Estimates for ideal, clean interfaces

ML-estimated r2SCAN+rVV10 run on R3̄ MgTiO₃ (0001) covered by P3̄m1 BaMg₂As₂ (0001) finished: work of separation = 1.2 J/m²
ML-estimated r2SCAN+rVV10 run on Pm-3m ErMg(100) on Pm-3m TmMg(100) finished: work of separation = 2.7 J/m²